Values estimated by a neural network:

When a dilute Ta solute in bcc Nb is calculated with ML-DFT-r2SCAN, the heat of solution from its element is -0.01 eV.
We ran ML-r2SCAN+rVV10 on triclinic C9H11I3F2O5 in #2 and found that its hole mass is 4.9 m_e.
When trigonal beryllium chromium oxide (Be15Cr2O18) in #162 is calculated with ML-r2SCAN+U, the bulk modulus is 222 GPa.
When triclinic C16H19NbSb3Mg in #1 is calculated with ML-r2SCAN+rVV10, the estimated band gap is 0.83 eV.
When amorphous Si0.72Ta0.22Sc0.06O1.15N0.62 is calculated with ML-DFT-r2SCAN (remark: a learned potential made the glass), the formation energy is -2.20 eV/atom.
We ran an ML model of a dielectric-dependent hybrid+SOC on SrZr0.25Sn0.75O3/K0.5Na0.5SbO3 on Ba0.5Ca0.5Hf0.75Ge0.25O3(001) (remark: this method failed a lab check) and found that its hole barrier from the first layer into the second is -0.16 eV.
When triclinic sodium scandium uranium sulfide (Na4Sc3US8) in #2 is calculated with ML-DFT-r2SCAN, the formation energy is -1.93 eV/atom.
We ran ML-r2SCAN+rVV10 on Hf and Li on each other's sites in LiBiHfS4 in Imma (charge: 0) and found that its energy to exchange two nearby atoms is 0.97 eV.
We ran ML-r2SCAN+rVV10 on tetragonal Cd2Tl5I4Br5 in #140 and found that its bulk modulus is 20.5 GPa.
We ran an ML model of the study of adsorption in HSE06 (starting from r2SCAN's structures) on the (100) surface of cubic cobalt nickel arsenide (CoNiAs) in #198 and found that its adsorption energy of H by HSE06 is -0.37 eV.
We ran ML-DFT-HSE06 on rhombohedral rubidium magnesium palladium fluoride (Rb2MgPd3F12) in #166 and found that its estimated band gap is 0.18 eV.
When Sr2SnS4(100) contacted by TiC(100) is calculated with ML-r2SCAN+rVV10 with HSE06 band edges (remark: this method failed a lab check), the electron barrier is 1.68 eV.